# Properties predicted by machine learning for known or invented materials (not simulated directly)

Q: What does ML-HSE06 + SOC give for the Cd0.4375Zn0.5625Se–Cd0.3125Mg0.6875S0.625Se0.375 heterointerface on a (001) Zn0.25Cd0.3125Mg0.4375S0.75Se0.25 substrate (remark: this method failed a lab check)?
A: The valence-band edge of the first layer above that of the second layer is 0.9 eV.

Q: What does ML-r2SCAN+rVV10 give for amorphous As51Ge22Se27 (remark: a learned potential made the glass)?
A: The ΔE_form is 0.0 eV atom⁻¹.

Task: estimate the ML-r²SCAN result for Ca4N4Te (space group P212121).
Answer: electronic contribution to the dielectric constant from r2SCAN 6.7

Q: What does ML-r²SCAN give for Cu3Ir8Na4Sb4Sc3Sn6Zr7 (space group Pm)?
A: The B_0 is 108 GPa.